Q: What does ML-r²SCAN+rVV10 give for CaSrCuGa in R3m?
A: The unscreened plasma frequency is 3.73 eV.

Task: estimate the ML-DFT (r2SCAN) result for Zr10Al2Zn11Ag in C2.
Answer: unscreened plasma frequency 2.03 eV

Q: What does ML-DFT (r2SCAN) give for La3Mg3Zn8 in Immm, no. 71?
A: The unscreened plasma frequency is 3.18 eV.

Q: What does ML-DFT (r2SCAN) give for Sr2Au6Ge3 in P-62m?
A: The unscreened plasma frequency is 3.78 eV.

Task: estimate the ML-DFT (r2SCAN) result for MoFe3Al6Si2 in P4/nmm.
Answer: unscreened plasma frequency 1.90 eV

Task: estimate the ML-r²SCAN+rVV10 result for CuSe3Te2 in Immm, no. 71.
Answer: unscreened plasma frequency 5.72 eV

Q: What does ML-DFT (r2SCAN) give for Ru2SrTe2 in I4/mmm, no. 139?
A: The unscreened plasma frequency is 3.16 eV.

Q: What does ML-DFT (r2SCAN) give for LiMnPo2 in Pnnm, no. 58?
A: The unscreened plasma frequency is 3.04 eV.

Q: What does ML-DFT (r2SCAN) give for FeIrTiZn in Pmm2, no. 25?
A: The unscreened plasma frequency is 2.77 eV.

Q: What does ML-DFT (r2SCAN) give for Ba2Ir6NbSi in C2/m, no. 12?
A: The unscreened plasma frequency is 2.60 eV.

Task: estimate the ML-DFT (r2SCAN) result for Mg4Sc3MnTcRh3 in P-3m1.
Answer: unscreened plasma frequency 2.96 eV

Task: estimate the ML-r²SCAN+rVV10 result for Bi7In7Pt8Te2 in P6/mmm, no. 191.
Answer: unscreened plasma frequency 3.45 eV

Task: estimate the ML-DFT (r2SCAN) result for Er2La5Mo6Zn3 in P4mm, no. 99.
Answer: unscreened plasma frequency 2.84 eV

Task: estimate the ML-DFT (r2SCAN) result for Au9ScSi2 in R-3m, no. 166.
Answer: unscreened plasma frequency 4.37 eV

Q: What does ML-DFT (r2SCAN) give for Au5PdZn6 in Cmmm, no. 65?
A: The unscreened plasma frequency is 8.37 eV.

Task: estimate the ML-DFT (r2SCAN) result for CuHf2Rh in Fm-3m, no. 225.
Answer: unscreened plasma frequency 4.79 eV